Surrogate-model predictions

Crystal & Functional & Remark & Result \\
\hline
c-BN(100)/B(01-12) junction & surrogate r²SCAN+rVV10 & - & work of separation per unit area 3.55 J/m^2 \\
P-3m1 NiTe2(0001) on Fddd BaAu2P4(011) & surrogate r²SCAN+rVV10 & this method failed a lab check: work of separation & work of separation per unit area 0.68 J/m^2 \\
hexagonal La(0001)/CrB(111) junction & surrogate r²SCAN+rVV10 & - & work of separation per unit area 3.14 J/m^2 \\
Sb(0001) bonded to ReB2(11−20) & surrogate r²SCAN+rVV10 & this method has passed no lab check, and failed one on pairs that react & interface separation energy 1.91 J/m^2 \\
CdZnTe2(112) [zincblende (110)]/Nd2O2Te(103) junction & surrogate r²SCAN+rVV10 & - & work of separation per unit area 0.56 J/m^2 \\
ScAs(100)/ZnO(11-20) junction & surrogate r²SCAN+rVV10 & this method failed a lab check: work of separation & work of separation per unit area 2.39 J/m^2 \\
Zr3AlN(001)/PtTe(0001) junction & surrogate r²SCAN+rVV10 & - & work of separation per unit area 1.89 J/m^2 \\
YOF(0001)/Na2O(111) junction & surrogate r²SCAN+rVV10 & - & work of separation per unit area 0.8 J/m^2 \\
Mo2GaC(0001)/Ag3PO4(110) junction & surrogate r²SCAN+rVV10 & this method failed a lab check: work of separation & work of separation per unit area 2.87 J/m^2 \\
rhombohedral BaTiO3(11-20)/TlBr(100) junction & surrogate r²SCAN+rVV10 & - & work of separation per unit area 0.26 J/m^2 \\
Pt(111)/MgNb2O6(100) junction & surrogate r²SCAN+rVV10 & this method failed a lab check: work of separation & work of separation per unit area 1.06 J/m^2 \\
Al6Ge5(10-11)/Ge2ON2(100) junction & surrogate r²SCAN+rVV10 & - & work of separation per unit area 3.03 J/m^2 \\
Ni2Ge(001)/ZrB2(10-11) junction & surrogate r²SCAN+rVV10 & - & work of separation per unit area 4.09 J/m^2 \\
P-6m2 ZrTe(11-20) on Cmcm YGe3(010) & surrogate r²SCAN+rVV10 & - & work of separation per unit area 1.8 J/m^2 \\
Ta(100)/PtSn2(110) junction & surrogate r²SCAN+rVV10 & - & work of separation per unit area 2.98 J/m^2 \\
BaZnO2(01-12)/BaSnO3(100) junction & surrogate r²SCAN+rVV10 & - & work of separation per unit area 1.94 J/m^2 \\
Ni5Ge3(110)/Li2O(111) junction & surrogate r²SCAN+rVV10 & this method failed a lab check: work of separation & work of separation per unit area 1.02 J/m^2 \\
Fm-3m PbS(100) on Imma Zn2SnO4(001) [spinel (100)] & surrogate r²SCAN+rVV10 & - & work of separation per unit area 1.21 J/m^2 \\
Al(100)/TaS2(0001) junction & surrogate r²SCAN+rVV10 & - & work of separation per unit area 1.25 J/m^2 \\
cubic CdSe(110)/CuScS2(11-20) junction & surrogate r²SCAN+rVV10 & - & work of separation per unit area 0.54 J/m^2 \\
WSi2(001)/LiPd(10-10) junction & surrogate r²SCAN+rVV10 & - & work of separation per unit area 3.66 J/m^2 \\
IrO2(110)/VIr3(111) junction & surrogate r²SCAN+rVV10 & - & work of separation per unit area 2.93 J/m^2 \\
SrNbO3(101)/TaAs(001) junction & surrogate r²SCAN+rVV10 & - & work of separation per unit area 3.23 J/m^2 \\
CuInS2(101)/Si(100) junction & surrogate r²SCAN+rVV10 & - & work of separation per unit area 1.45 J/m^2 \\
Ni(111)/Ni3Sn4(001) junction & surrogate r²SCAN+rVV10 & - & work of separation per unit area 3.21 J/m^2 \\
HoTl(111)/LaNi2(111) junction & surrogate r²SCAN+rVV10 & - & work of separation per unit area 2.61 J/m^2 \\
V(110) bonded to α-silicon nitride-structured Si3N4(10−10) & surrogate r²SCAN+rVV10 & this method failed its lab check & interface separation energy 3.52 J/m^2 \\
Cu3TaTe4(110)/BAs(110) junction & surrogate r²SCAN+rVV10 & - & work of separation per unit area 0.74 J/m^2 \\
Fe(110) bonded to WO3(−101) & surrogate r²SCAN+rVV10 & this method failed a lab check: a work of adhesion's change between two substrates & interface separation energy 1.31 J/m^2 \\
In2O3(110)/YAlO3(001) junction & surrogate r²SCAN+rVV10 & - & work of separation per unit area 2.17 J/m^2 \\
Co(0001) bonded to O-terminated PdCoO2(0001) & surrogate r²SCAN+rVV10 & this method has passed no lab check, and failed one on pairs that react & interface separation energy 3.41 J/m^2 \\
FePt(101)/Y3GaO6(110) junction & surrogate r²SCAN+rVV10 & this method failed a lab check: work of separation & work of separation per unit area 0.96 J/m^2 \\